Estimates, from a fitted model

Columns: ML-estimated thermal conductivity [W/(cm K)]; ML-estimated atomic volume [Å³]; ML-estimated hardness [GPa]; ML-estimated Hill shear modulus [GPa]
TlIn₅S₈: 0.0104, 23.1, 1.72, 20.6
Co6PdO8: 0.086, 9.74, 10.6, 71
GaAsBeSe3S: 0.0145, 23.0, 2.45, 20.2
Cd₀.₀₄Zn₀.₉₆Se: 0.079, 22.9, 1.33, 27.7
NaRhTi2O6: 0.0328, 10.52, 10.1, 83
Li₀.₈Na₀.₂InSe₂: 0.0235, 25.8, 1.43, 14.9
tetragonal Tl₀.₆InCu₀.₁₅Ag₀.₂Te₂ (I4̄2d, no. 122): 0.0051, 32.8, 1.13, 13.2
NiO₂ (nickel dioxide): 0.61, 9.76, 10.9, 55
monoclinic Al₃AsSe₃ (Cm, no. 8): 0.0264, 24.0, 3.82, 25.4
AgBiO₂: 0.0175, 17.52, 2.32, 19.8
Ca₄GdAs₃O₁₀: 0.0188, 14.92, 4.17, 33.8
SiN₄O₈Br₄: 0.0163, 19.51, 0.99, 6.1
tetragonal ErAsO₄ (I4₁/amd, no. 141): 0.093, 12.84, 6.5, 62
BSbSe₂O: 0.0169, 22.3, 2.08, 10.5
Cr2AgSe4: 0.0219, 21.2, 2.34, 16.7
LiCaF3: 0.0376, 11.06, 1.56, 44.1
Gd₃Bi₅O₁₂: 0.0151, 16.21, 4.36, 39.8
Tb₂Pb₂O₇: 0.0164, 13.71, 9.4, 73
RuNi2: 0.61, 11.89, 1.82, 109
CuCo₁.₁Sn₀.₉S₄: 0.0211, 18.07, 3.69, 34.5
HfCd₆Si₄: 0.069, 19.79, 3.48, 40.8
Y₂RhCBr₅: 0.0131, 27.3, 1.99, 11.1
H₄PbCl₆: 0.0063, 19.90, 0.500, 6.3
Sr₂Mo₄H₂Cl₈O₁₁: 0.0117, 18.18, 2.00, 14.1